At the ML-DFT (r2SCAN) level, Zr4Ta4Fe2CuRu (space group C2/m, #12) shows a rigidity modulus of 65 GPa.
According to ML-r2SCAN+U, Ba2CoRhO6 (space group I4/mmm, #139) has a plasma frequency ω_p of 1.82 eV.